crystal  symmetry  method  shear modulus [GPa]
Ti$_2$NiCo$_2$Sb$_3$  P3m1, No. 156  ML-r2SCAN  59
Cr$_2$Ge$_2$S  P-6m2, No. 187  ML-r2SCAN  52
Y4AlB  P4/mcc  ML-r2SCAN  30
CsNaMnHgF$_8$  P-1, No. 2  ML-r2SCAN+rVV10  12
Mg$_2$TiV$_{14}$Tc$_{21}$Pd$_{16}$  P4/mmm, No. 123  ML-r2SCAN  91
Ta$_5$Ru$_4$Rh  P4/mmm, No. 123  ML-r2SCAN  76
RbNpO$_3$  Pm-3m, No. 221  ML-r2SCAN  69
La$_6$NiTe$_3$S$_2$  C2/m, No. 12  ML-r2SCAN+rVV10  33